Estimated by a model fitted to DFT

YGe3(010) on Cr(110) was studied in ML-r2SCAN+rVV10, where its work of separation (WoS) equals 3.49 J/m^2. ZrPtGe(001) on Sr2Ge(010) was studied in ML-r2SCAN+rVV10 (remark: this method failed a lab check: work of separation), where its work of separation (WoS) equals 2.21 J/m^2. TaB2(0001) on Lu(10-11) was studied in ML-r2SCAN+rVV10, where its work of separation (WoS) equals 4.91 J/m^2. Within ML-r2SCAN+rVV10, SrSi6N8(100) on MgWO4(010) is found to have a work of separation (WoS) of 1.91 J/m^2.